Machine-learning estimates, not calculations

Q: What does surrogate HSE give for W on Ti's site next to interstitial C in rutile TiO2 (P42/mnm)?
A: The complex binding energy for W_{Ti}^• + C_{i}′ -> (W_{Ti}-C_{i})^× (positive if bound) is 0.77 eV.

Task: estimate the surrogate HSE result for Pt on C's site next to Si on C's site in 4H-SiC (P63mc).
Answer: complex binding energy for Pt_{C}^•• + Si_{C}^• -> (Pt_{C}-Si_{C})^••• (positive if bound) 0.44 eV

Task: estimate the ML-HSE result for the Be interstitial adjacent to Y replacing Zr in monoclinic ZrO2 (P21/c).
Answer: complex binding energy for Y_{Zr}^× + Be_{i}^•• -> (Y_{Zr}-Be_{i})^•• (positive if bound) 0.27 eV

Q: What does ML-predicted HSE give for S on C's site next to interstitial Fe in C (Fd-3m)?
A: The complex binding energy for Fermi energy at the valence band edge (positive if bound) is -2.79 eV.

Task: estimate the ML-estimated HSE result for Al replacing B adjacent to Ag replacing B in h-BN (P63/mmc).
Answer: complex binding energy for Ag_{B}^• + Al_{B}^× -> (Ag_{B}-Al_{B})^• (positive if bound) 0.76 eV

Task: estimate the ML-HSE result for In replacing Ga adjacent to C replacing As in zinc blende GaAs.
Answer: complex binding energy for neutral pair from neutral constituents (positive if bound) 0.07 eV

Task: estimate the ML-predicted HSE result for Sc replacing Ga adjacent to La replacing Ga in wurtzite GaN (P63mc).
Answer: complex binding energy for neutral pair from neutral constituents (positive if bound) 0.03 eV

Q: What does ML-predicted HSE give for a Si self-interstitial adjacent to a Si self-interstitial in diamond cubic Si?
A: The complex binding energy for Si_{i}^× + Si_{i}^• -> (Si_{i}-Si_{i})^• (positive if bound) is 3.39 eV.

Task: estimate the ML-estimated HSE result for Re replacing Hf adjacent to Mg replacing Hf in orthorhombic HfO2 (Pca21).
Answer: complex binding energy for neutral pair from neutral constituents (positive if bound) 5.19 eV

Task: estimate the surrogate HSE result for K replacing Ga adjacent to Ge replacing Zn in monoclinic InGaZnO4 (P2/m) (atomically ordered alloy).
Answer: complex binding energy for Ge_{Zn}^•• + K_{Ga}′ -> (Ge_{Zn}-K_{Ga})^• (positive if bound) 0.96 eV

Q: What does estimated HSE give for an O monovacancy adjacent to Mo replacing Ga in beta-Ga2O3?
A: The complex binding energy for Mo_{Ga}^• + V_{O}^•• -> (Mo_{Ga}-V_{O})^••• (positive if bound) is -0.64 eV.

Q: What does ML-predicted HSE give for the C interstitial adjacent to a substitutional B impurity in alpha-Ge?
A: The complex binding energy for B_{Ge}′ + C_{i}^× -> (B_{Ge}-C_{i})′ (positive if bound) is 0.95 eV.

Task: estimate the ML-predicted HSE result for the F interstitial adjacent to Ca replacing Al in α-Al2O3 (R-3c).
Answer: complex binding energy for Ca_{Al}′ + F_{i}^× -> (Ca_{Al}-F_{i})′ (positive if bound) 0.83 eV

Task: estimate the surrogate HSE result for Al on Si's site next to As on Ge's site in zinc-blende SiGe (F-43m) (an ordered alloy).
Answer: complex binding energy for neutral pair from neutral constituents (positive if bound) 1.76 eV

Task: estimate the ML-predicted HSE result for the Li interstitial adjacent to Ge replacing Si in α-quartz SiO2 (P3221).
Answer: complex binding energy for neutral pair from neutral constituents (positive if bound) 1.8 eV

Q: What does ML-predicted HSE give for Li on Zn's site next to interstitial O in wurtzite ZnO (P63mc)?
A: The complex binding energy for Li_{Zn}′ + O_{i}^× -> (Li_{Zn}-O_{i})′ (positive if bound) is 0.38 eV.

Task: estimate the ML-predicted HSE result for P replacing Zn adjacent to P replacing Zn in zinc blende ZnSe.
Answer: complex binding energy for P_{Zn}′ + P_{Zn}^× -> (P_{Zn}-P_{Zn})′ (positive if bound) 0.48 eV

Task: estimate the ML-estimated HSE result for Sb on Al's site next to Sc on Al's site in wurtzite AlN (P63mc).
Answer: complex binding energy for Sb_{Al}^× + Sc_{Al}^× -> (Sb_{Al}-Sc_{Al})^× (positive if bound) 0.25 eV

Q: What does ML-estimated HSE give for an O monovacancy adjacent to I replacing O in monoclinic HfZrO4 (Pc) (atomically ordered alloy)?
A: The complex binding energy for neutral pair from neutral constituents (positive if bound) is 1.05 eV.

Q: What does ML-HSE give for W replacing Si adjacent to Ta replacing Hf in hafnon (HfSiO4)?
A: The complex binding energy for Ta_{Hf}^• + W_{Si}^•• -> (Ta_{Hf}-W_{Si})^••• (positive if bound) is -0.59 eV.